# Values estimated by a neural network for possibly hypothetical materials (not calculations)

## C₅H₁₁NO (013) surface in Fdd2
an ML model of the study of adsorption in HSE06+D4 (starting from r2SCAN's structures) results
adsorption energy of NH3 by HSE06+D4: -0.86 eV